Estimated by a model fitted to DFT

Task: estimate the ML-estimated HSE06 result for the tantalum-carbon pair (Ta_Hf–C_i) in m-HfO2.
Answer: binding energy E_b (positive = bound) for (Ta_Hf-C_i)^2- from Ta_Hf^0 + C_i^2- 0.82 eV